Output of a DFT surrogate for possibly hypothetical materials.

ML-r²SCAN gives the (001) Zr2InBi8Te8Se2 surface [Cm, #8] a r2SCAN-calculated hydrogen adsorption energy ΔE_H of 0.17 eV.